| Crystal | Symmetry | System | Functional | Remark | Result |
|---|---|---|---|---|---|
| Ti3N4 | Pnma | Sn on Ti's site | an ML model of the study of a defect (r2SCAN, against HSE06's band edges) | further charges may be stable | E_form (mid-gap Fermi level, growth conditions favoring the defect) 1.8 eV |
| monoclinic Zn2MoO4(OsO3) | P21 | native oxygen interstitial, in the growth limit that most favours this defect | ML-r2SCAN with HSE06 band edges | further charges may be stable | formation energy ΔE_f with the Fermi level at the center of the bandgap 2.0 eV |
| orthorhombic Ca2HfO4 | Pbam | gold replacing hafnium | an ML model of the study of a defect (r2SCAN, against HSE06's band edges) | further charges may be stable | E_form (mid-gap Fermi level, growth conditions favoring the defect) 1.5 eV |
| trigonal BaPaTaO6 | P-31c | protactinium on the tantalum site, in the growth limit that most favours this defect | ML-r2SCAN with HSE06 band edges | further charges may be stable | formation energy ΔE_f with the Fermi level at the center of the bandgap 0.2 eV |
| monoclinic Ag2InAlO4 | C2/m | native oxygen interstitial, in the growth limit that most favours this defect | ML-r2SCAN with HSE06 band edges | further charges may be stable | formation energy ΔE_f with the Fermi level at the center of the bandgap 2.1 eV |
| CdZnTe2 | I-42d | interstitial C | an ML model of the study of a defect (r2SCAN, against HSE06's band edges) | further charges may be stable | E_form (mid-gap Fermi level, growth conditions favoring the defect) 5.1 eV |
| tetragonal strontium aluminum tantalate (Sr2AlTaO6) | I4/m | silver replacing strontium, in the growth limit that most favours this defect | ML-r2SCAN with HSE06 band edges | further charges may be stable | formation energy ΔE_f with the Fermi level at the center of the bandgap 0.8 eV |
| orthorhombic SrGaP | Pnma | interstitial magnesium, in the growth limit that most favours this defect | ML-r2SCAN+rVV10 with HSE06 band edges | further charges may be stable | formation energy ΔE_f with the Fermi level at the center of the bandgap 2.7 eV |
| orthorhombic Rb2Rh3S4 | Fmmm | interstitial lithium | an ML model of the study of a defect (r2SCAN, against HSE06's band edges) | further charges may be stable | E_form (mid-gap Fermi level, growth conditions favoring the defect) 1.1 eV |
| rhombohedral Rb4Hf5O12 | R-3 | lanthanum replacing oxygen, in the growth limit that most favours this defect | ML-r2SCAN with HSE06 band edges | further charges may be stable | formation energy ΔE_f with the Fermi level at the center of the bandgap 2.6 eV |
| trigonal boron arsenate (BAsO4) | P3121 | chlorine replacing oxygen, in the growth limit that most favours this defect | ML-r2SCAN with HSE06 band edges | further charges may be stable | formation energy ΔE_f with the Fermi level at the center of the bandgap 2.9 eV |
| Ba3MgSb2O9 | P63/mmc | Ir on Mg's site, in the growth that favours it most | ML-r2SCAN with HSE06 band edges | further charges may be stable | formation energy ΔE_f with the Fermi level at the center of the bandgap 0.7 eV |
| cubic Cd3HgS4 | P-43m | cadmium on the mercury site, in the growth limit that most favours this defect | ML-r2SCAN+rVV10 with HSE06 band edges | further charges may be stable | formation energy ΔE_f with the Fermi level at the center of the bandgap -0.1 eV |
| tetragonal SrZnPF | P4/nmm | lithium replacing zinc, in the growth limit that most favours this defect | ML-r2SCAN with HSE06 band edges | further charges may be stable | formation energy ΔE_f with the Fermi level at the center of the bandgap -0.3 eV |
| tetragonal Ba2InO3F | P4/nmm | magnesium replacing indium, in the growth limit that most favours this defect | ML-r2SCAN with HSE06 band edges | further charges may be stable | formation energy ΔE_f with the Fermi level at the center of the bandgap -0.4 eV |
| hexagonal calcium polonide (CaPo) | P6422 | interstitial hydrogen, in the growth limit that most favours this defect | ML-r2SCAN+rVV10 with HSE06 band edges | further charges may be stable | formation energy ΔE_f with the Fermi level at the center of the bandgap 1.6 eV |
| cubic Cs2PdF6 | Fm-3m | praseodymium replacing palladium, in the growth limit that most favours this defect | ML-r2SCAN with HSE06 band edges | further charges may be stable | formation energy ΔE_f with the Fermi level at the center of the bandgap 2.4 eV |
| trigonal strontium zinc oxide (SrZnO2) | P3121 | lanthanum replacing strontium, in the growth limit that most favours this defect | ML-r2SCAN with HSE06 band edges | further charges may be stable | formation energy ΔE_f with the Fermi level at the center of the bandgap -0.7 eV |
| rhombohedral Cu6Zn3Fe4Se12 | R3 | missing copper atom, in the growth limit that most favours this defect | ML-r2SCAN with HSE06 band edges | further charges may be stable | formation energy ΔE_f with the Fermi level at the center of the bandgap 0.1 eV |
| hexagonal barium monoaluminate (BaAl2O4) | P63 | fluorine replacing oxygen, in the growth limit that most favours this defect | ML-r2SCAN with HSE06 band edges | further charges may be stable | formation energy ΔE_f with the Fermi level at the center of the bandgap -0.3 eV |
| orthorhombic Ni2ZnSiS4 | Pmn21 | fluorine replacing sulfur, in the growth limit that most favours this defect | ML-r2SCAN with HSE06 band edges | further charges may be stable | formation energy ΔE_f with the Fermi level at the center of the bandgap 1.6 eV |
| cubic calcium scandate (CaSc2O4) | Fd-3m | missing oxygen atom, in the growth limit that most favours this defect | ML-r2SCAN with HSE06 band edges | further charges may be stable | formation energy ΔE_f with the Fermi level at the center of the bandgap -0.8 eV |
| monoclinic niobia (Nb2O5) | C2/c | interstitial gallium | an ML model of the study of a defect (r2SCAN, against HSE06's band edges, with one trapped carrier's self-interaction removed) | further charges may be stable | E_form (mid-gap Fermi level, growth conditions favoring the defect) -2.4 eV |
| cubic Sr2CoTaO6 | Fm-3m | lanthanum replacing strontium, in the growth limit that most favours this defect | ML-r2SCAN with HSE06 band edges | further charges may be stable | formation energy ΔE_f with the Fermi level at the center of the bandgap -0.5 eV |
| orthorhombic Ba2Nb2O7 | Cmc21 | zirconium replacing niobium, in the growth limit that most favours this defect | ML-r2SCAN with HSE06 band edges | further charges may be stable | formation energy ΔE_f with the Fermi level at the center of the bandgap 0.0 eV |
| Ca2V2O7 | C2/m | Li on Ca's site, in the growth that favours it most | ML-r2SCAN with HSE06 band edges | further charges may be stable | formation energy ΔE_f with the Fermi level at the center of the bandgap 1.1 eV |
| Sr3Mg2Cu2As4 | P-3m1 | Ti on As's site, in the growth that favours it most | ML-r2SCAN with HSE06 band edges | further charges may be stable | formation energy ΔE_f with the Fermi level at the center of the bandgap 2.6 eV |
| monoclinic Ba3Al2P4 | C2/c | aluminum on the phosphorus site, in the growth limit that most favours this defect | ML-r2SCAN with HSE06 band edges | further charges may be stable | formation energy ΔE_f with the Fermi level at the center of the bandgap 2.0 eV |
| Hf3SiO8 | P2 | interstitial Cu | an ML model of the study of a defect (r2SCAN, against HSE06's band edges, with one trapped carrier's self-interaction removed) | further charges may be stable | E_form (mid-gap Fermi level, growth conditions favoring the defect) 3.1 eV |
| orthorhombic HgMg2S3 | Fdd2 | mercury on the magnesium site, in the growth limit that most favours this defect | ML-r2SCAN with HSE06 band edges | further charges may be stable | formation energy ΔE_f with the Fermi level at the center of the bandgap 0.1 eV |
| rhombohedral InAlAs2 | R3m | cerium replacing indium, in the growth limit that most favours this defect | ML-r2SCAN+rVV10 with HSE06 band edges | further charges may be stable | formation energy ΔE_f with the Fermi level at the center of the bandgap 2.5 eV |
| trigonal SrGeTeO6 | P312 | lanthanum replacing strontium, in the growth limit that most favours this defect | ML-r2SCAN with HSE06 band edges | further charges may be stable | formation energy ΔE_f with the Fermi level at the center of the bandgap -0.5 eV |